Estimates, from a fitted model

Columns: ML-estimated fundamental gap [eV]; ML-estimated bulk modulus K [GPa]
Lu(BiSe2)3 is 0.49 45
Ga0.013In0.117Al0.64B0.23N is 4.55 200
Na3Mg2Ge2As5 is 1.42 35
Sc2ZnSe2.2S1.8 is 1.63 76
Bi1.85Cr0.15Te3 (R-3m, no. 166) is 0.14 35
Fe(OCS)2 is 2.77 24
Cd2Ga0.98Al0.02AgS4 is 2.26 61
Ca5Pr4Hf4Se4S15 is 1.89 63